Surrogate-model predictions for materials that may not exist (not simulated directly):

compound	space group	case	method	remark	result
Cu3Au (111) deposited on BeAl2O4 (100) (olivine structure)	-	-	ML-r2SCAN+rVV10 with HSE06 band edges	-	electron barrier 5.32 eV
B3 beryllium telluride	-	beryllium vacancy hopping, ion charge: 2, path: the easiest	ML-HSE06 on a learned potential's paths	-	migration barrier 1.68 eV
TlHS4	P-1, no. 2	-	ML-r2SCAN+rVV10	-	bulk modulus 15.6 GPa
V2NiOs	P-3m1	(10-13) surface	ML-r2SCAN	-	work function 4.44 eV
P4/mmm MnIr(110) on P42/nmc HgI2(001)	-	-	ML-r2SCAN+rVV10	this method failed a lab check	work of separation 1.41 J/m²
Na7Li6Zn4F20	P-4	-	ML-r2SCAN, quasi-harmonic to first order	-	mean linear thermal expansion at 300 K by r2SCAN 28.6 10⁻⁶/K
In0.5Al0.0625Ga0.4375As/Al0.75Ga0.25As0.375Sb0.625 heterojunction, (001) orientation, at the in-plane lattice constant of InP	-	-	ML-HSE06+SOC	this method failed a lab check	electron barrier from the first layer into the second 0.91 eV
BaPbHf2(BO3)4	R-3c, no. 167	-	ML-r2SCAN	-	static dielectric constant 18.6